Surrogate-model predictions

## wurtzite GaN (P63mc), Cu on Ga's site next to interstitial F
ML-predicted HSE06 results
remark: shallow levels aren't counted
(+/0) CTL above the VBM: 0.17 eV

## HZO (Pc), Ta_Zr–Ta_Hf pair, chemically ordered alloy
ML-predicted HSE06 results
remark: shallow levels aren't counted
(2+/+) CTL above the VBM: 4.46 eV

## corundum (alumina), Ti_Al–Ta_Al pair
ML-HSE06 results
remark: shallow levels aren't counted
(+/0) CTL above the VBM: 5.41 eV

## monoclinic gallium oxide, Zn_Ga–Cu_Ga pair
surrogate HSE06 results
remark: shallow levels aren't counted
(+/0) CTL above the VBM: 0.76 eV

## monoclinic hafnium oxide (P2₁/c), V_O–Fe_Hf pair
ML-HSE06 results
remark: shallow levels aren't counted
(3+/2+) CTL above the VBM: 0.12 eV